La2BaInO6 (space group R-3)
functional: ML-DFT-r2SCAN
remark: without LO-TO splitting
highest Γ-point phonon frequency: 566 cm^-1

Ca2AlSi2 (space group P4/mbm)
functional: ML-DFT-r2SCAN
ħω_p: 3.5 eV